Machine-learning estimates, not calculations

formula	method	remark	work of separation [J/m²]
La(001) on SiO2(100) (rutile structure)	ML-estimated r²SCAN+rVV10	this method failed a lab check: a work of adhesion's change between two substrates	0.81
tetragonal TiAl(001) on a cubic Mg₂Sn(110) substrate	ML-estimated r²SCAN+rVV10	this method failed a lab check: work of separation	2.49